Estimated by a model fitted to DFT

ML-estimated r²SCAN+rVV10 predicts that a cubic Laves phase PrMg<sub>2</sub>(111)/hexagonal Dy(0001) junction has a work of separation of 2.2 J/m². ML-estimated r²SCAN+rVV10 gives a cubic Ti<sub>2</sub>C(110)/ReO3-type UO<sub>3</sub>(110) junction (remark: this method failed a lab check: work of separation) a work of separation of 4.02 J/m². ML-estimated r²SCAN+rVV10 gives Pm-3m LaPd3(110) on P-6m2 WC(10-10) a work of separation of 3.39 J/m². ML-estimated r²SCAN+rVV10 predicts that a WC-type ZrTe(10-11)/tetragonal Mo<sub>3</sub>B<sub>2</sub>(110) junction has a work of separation of 3.33 J/m². ML-estimated r²SCAN+rVV10 gives a face-centered cubic Pt(111)/orthorhombic NiGe(011) junction a work of separation of 3.48 J/m². ML-estimated r²SCAN+rVV10 gives a tetragonal Mo<sub>2</sub>B(211)/L12 ThRh<sub>3</sub>(100) junction a work of separation of 5.12 J/m². ML-estimated r²SCAN+rVV10 predicts that Mo(110) on top of ZrC(001) (remark: this method has passed no lab check, and failed one on pairs that react) has a work of separation of 3.53 J/m². ML-estimated r²SCAN+rVV10 predicts that a cubic TiC(100)/cubic Cs<sub>2</sub>GeF<sub>6</sub>(110) junction (remark: this method failed a lab check: work of separation) has a work of separation of 0.45 J/m². ML-estimated r²SCAN+rVV10 predicts that a CdI2-type PdTe<sub>2</sub>(0001)/tetragonal TaAs(001) junction has a work of separation of 2.41 J/m². ML-estimated r²SCAN+rVV10 predicts that a cubic ThN(100)/hexagonal YB<sub>2</sub>(10-11) junction has a work of separation of 1.7 J/m². ML-estimated r²SCAN+rVV10 predicts that a cubic ZrIr<sub>3</sub>(100)/monoclinic Ga<sub>2</sub>Se<sub>3</sub>(010) junction (remark: this method failed a lab check: work of separation) has a work of separation of 2.46 J/m². ML-estimated r²SCAN+rVV10 predicts that I41/amd TbVO4(110) on I-42d CaGeN2(101) has a work of separation of 1.46 J/m². ML-estimated r²SCAN+rVV10 predicts that a tetragonal Mo<sub>5</sub>Ge<sub>3</sub>(110)/B1 HoN(100) junction (remark: this method failed a lab check: work of separation) has a work of separation of 2.52 J/m². ML-estimated r²SCAN+rVV10 gives P4/mcc NbTe4(110) on Pm-3m CsPbF3(110) (remark: this method failed a lab check: work of separation) a work of separation of 0.24 J/m². ML-estimated r²SCAN+rVV10 predicts that a Cu3Au-type VIr<sub>3</sub>(111)/trigonal CaMg<sub>2</sub>Bi<sub>2</sub>(0001) junction (remark: this method failed a lab check: work of separation) has a work of separation of 2.08 J/m². ML-estimated r²SCAN+rVV10 predicts that a hexagonal NbSe<sub>2</sub>(0001)/tetragonal SrHCl(001) junction (remark: this method failed a lab check: work of separation) has a work of separation of 0.23 J/m². ML-estimated r²SCAN+rVV10 gives a cubic Fe(100)/tetragonal SrTiN<sub>2</sub>(001) junction (remark: this method failed a lab check: work of separation) a work of separation of 0.74 J/m². ML-estimated r²SCAN+rVV10 gives a hexagonal Ti<sub>2</sub>AlC(0001)/hexagonal ZrNi<sub>3</sub>(0001) junction a work of separation of 4.53 J/m². ML-estimated r²SCAN+rVV10 gives a cubic Fe(110)/orthorhombic CaCl<sub>2</sub>(100) junction (remark: this method failed a lab check: work of separation) a work of separation of 0.76 J/m². ML-estimated r²SCAN+rVV10 predicts that Fm-3m TiN(100) on Ibam Na3AgO2(110) (remark: this method failed a lab check: work of separation) has a work of separation of 1.29 J/m². ML-estimated r²SCAN+rVV10 gives P4/nmm PbClF(001) on Fm-3m Li3Sb(100) a work of separation of 0.48 J/m². ML-estimated r²SCAN+rVV10 gives AgMg(110) on top of Sr-ended SrSnO<sub>3</sub>(010) (remark: this method failed a lab check: a work of adhesion's change between two substrates) a work of separation of 1.04 J/m². ML-estimated r²SCAN+rVV10 predicts that an orthorhombic SrCO<sub>3</sub>(001)/cubic ZrO<sub>2</sub>(110) junction has a work of separation of 1.42 J/m². ML-estimated r²SCAN+rVV10 predicts that a cubic PrB<sub>6</sub>(111)/cubic LuRh<sub>2</sub>(111) junction has a work of separation of 3.3 J/m². ML-estimated r²SCAN+rVV10 gives Ga(010) on top of V-ended V<sub>3</sub>Si(111) (remark: this method has passed no lab check, and failed one on pairs that react) a work of separation of 3.73 J/m². ML-estimated r²SCAN+rVV10 predicts that a rhombohedral RbDyO<sub>2</sub>(10-14)/rhombohedral RbHoO<sub>2</sub>(10-14) junction has a work of separation of 1.55 J/m². ML-estimated r²SCAN+rVV10 gives a monoclinic HfS<sub>3</sub>(001)/trigonal MgCl<sub>2</sub>(0001) junction a work of separation of 0.2 J/m². ML-estimated r²SCAN+rVV10 predicts that a hexagonal WC(11-20)/cubic FeCo(110) junction has a work of separation of 4.36 J/m². ML-estimated r²SCAN+rVV10 predicts that a cubic LaTe(100)/hexagonal Hf<sub>5</sub>Si<sub>3</sub>(10-10) junction has a work of separation of 2.03 J/m². ML-estimated r²SCAN+rVV10 predicts that Pa-3 MgTe2(100) on Fm-3m MgS(100) has a work of separation of 0.34 J/m². ML-estimated r²SCAN+rVV10 predicts that a body-centered cubic Mo(100)/hexagonal AuSn(0001) junction has a work of separation of 3.41 J/m². ML-estimated r²SCAN+rVV10 predicts that P21/m NbSe3(10-1) on P4/mmm FePt(101) has a work of separation of 1.05 J/m².